We used a machine-learned model to estimate what the named method would give for every value below; these are not calculations or measurements. Some random noise has been added.

In surrogate HSE06 hybrid DFT, the capture energy (drop in energy on adding one neutral interstitial to the neutral cluster) associated with the O_i defect attached to the Sn2V complex in germanium is 1.5 eV.
If you need the dopant segregation energy for an extra nitrogen atom between lattice sites in the interfacial region of Zr (hcp)/Si(111) (remark: an idealized interface), surrogate r2SCAN meta-GGA gives -3.1 eV.
The surrogate r2SCAN meta-GGA functional places the relaxed film-substrate work of separation for Au(111) deposited over carbon at a dose of 6.7e14 cm^-2 on MoC(10-10) (remark: not checked against measurements) at 0.9 J/m².
For an interstitial tungsten atom adjacent to silicon replacing oxygen (W(i)–Si(O)) in o-HfO2 (Pca21, #29), surrogate HSE06 hybrid DFT gives the binding energy (positive if they attract) (between neutral defects) as 2.7 eV.
As for the O_i defect attached to a complex of one vacancy and three N on adjoining lattice sites in α-Ge, the incremental binding energy (separate cluster and interstitial minus the combined complex, all neutral) with surrogate HSE06 hybrid DFT comes out at 0.82 eV.
In the surrogate r2SCAN meta-GGA description of silicon on the Ge sublattice at the Be/Ge(110) interface (remark: an idealized interface), the interface segregation energy is -0.05 eV.
The surrogate r2SCAN meta-GGA functional places the interface segregation energy for an extra titanium atom between lattice sites where Lu meets Si(111) (remark: an idealized interface) at -2.3 eV.
Note on a layer of Cd(0001) on a substrate of β-gallia-type Al2O3(100) with an amount of fluorine equivalent to 0.77 ML sandwiched between them (remark: this method failed a lab check: a work of adhesion's change between two substrates): interfacial work of separation with surrogate r2SCAN+rVV10 is about 1.18 J/m².
Note on the interface between CuAu(101) and LiF(001) containing manganese at a dose of 1.0e15 cm^-2 (remark: not checked against measurements): relaxed adhesion energy (work per area to split the interface, minimized over which surface keeps the impurity) with surrogate r2SCAN meta-GGA is about 0.7 J/m².
